Estimated by a model fitted to DFT

When cubic ZnTe(100) deposited on orthorhombic BaH₂(001) is calculated with estimated r2SCAN+rVV10, the work of separation is 0.78 J/m^2.

We ran estimated r2SCAN+rVV10 on hexagonal Ti(101̄1) deposited on orthorhombic Ca₂SnO₄(010) (remark: this method failed a lab check: work of separation) and found that its work of separation is 4.97 J/m^2.

We ran estimated r2SCAN+rVV10 on tetragonal NbRu(110) deposited on tetragonal MnIr(110) and found that its work of separation is 4.8 J/m^2.

We ran estimated r2SCAN+rVV10 on orthorhombic PrScO₃(100) deposited on cubic SrTiO₃(110) and found that its work of separation is 2.81 J/m^2.

When I41/amd Mg2NF(101) on Pbcm TlF(001) is calculated with estimated r2SCAN+rVV10, the work of separation is 0.73 J/m^2.

We ran estimated r2SCAN+rVV10 on cubic Ti₃InN(100) deposited on orthorhombic IrSi(011) and found that its work of separation is 3.71 J/m^2.

We ran estimated r2SCAN+rVV10 on cubic LuIr₂(100) deposited on cubic LaPb₃(100) and found that its work of separation is 2.52 J/m^2.

When tetragonal Pd₄Se(001) deposited on trigonal SrMg₂As₂(0001) is calculated with estimated r2SCAN+rVV10 (remark: this method failed a lab check: work of separation), the work of separation is 2.42 J/m^2.

When cubic Rh(110) deposited on orthorhombic V₆Si₅(011) is calculated with estimated r2SCAN+rVV10, the work of separation is 5.3 J/m^2.

When Fm-3m Co(111) on Fm-3m ZrB12(111) is calculated with estimated r2SCAN+rVV10, the work of separation is 5.56 J/m^2.

We ran estimated r2SCAN+rVV10 on Im-3m K(110) on I4/mcm W2B(101) and found that its work of separation is 1.18 J/m^2.

We ran estimated r2SCAN+rVV10 on cubic Rh₂P(100) deposited on cubic CoSi₂(111) and found that its work of separation is 4.64 J/m^2.

We ran estimated r2SCAN+rVV10 on NbSi₂(0001) covered by Al(001) (remark: this method has passed no lab check, and failed one on pairs that react) and found that its work of separation is 2.83 J/m^2.

We ran estimated r2SCAN+rVV10 on orthorhombic Ba₃P₄(010) deposited on tetragonal MgF₂(110) and found that its work of separation is 0.56 J/m^2.

When orthorhombic Pt₂Ge₃(201) deposited on tetragonal ZrH₂(101) is calculated with estimated r2SCAN+rVV10, the work of separation is 2.33 J/m^2.

We ran estimated r2SCAN+rVV10 on Fm-3m LaH2(110) on P63/mmc V2AlC(0001) and found that its work of separation is 1.52 J/m^2.

We ran estimated r2SCAN+rVV10 on cubic Ti₃AlN(110) deposited on hexagonal Zr₅Si₃(101̄0) and found that its work of separation is 4.28 J/m^2.

We ran estimated r2SCAN+rVV10 on cubic ThRh₃(100) deposited on hexagonal Al₅C₃N(0001) (remark: this method failed a lab check: work of separation) and found that its work of separation is 3.17 J/m^2.

When orthorhombic Hf₃AlN(001) deposited on orthorhombic PdS₂(001) is calculated with estimated r2SCAN+rVV10 (remark: this method failed a lab check: work of separation), the work of separation is 2.54 J/m^2.

When trigonal Ti₂O(101̄0) deposited on orthorhombic PdGe(011) is calculated with estimated r2SCAN+rVV10, the work of separation is 3.38 J/m^2.

When tetragonal SnO₂(100) deposited on cubic CdF₂(110) is calculated with estimated r2SCAN+rVV10, the work of separation is 1.33 J/m^2.

When cubic ScF₃(110) deposited on orthorhombic Ba₃P₄(010) is calculated with estimated r2SCAN+rVV10, the work of separation is 0.9 J/m^2.

We ran estimated r2SCAN+rVV10 on hexagonal AuSn(101̄1) deposited on orthorhombic Ca₂Ge(100) (remark: this method failed a lab check: work of separation) and found that its work of separation is 1.69 J/m^2.

We ran estimated r2SCAN+rVV10 on cubic Mo(111) deposited on cubic MgPd(110) and found that its work of separation is 2.94 J/m^2.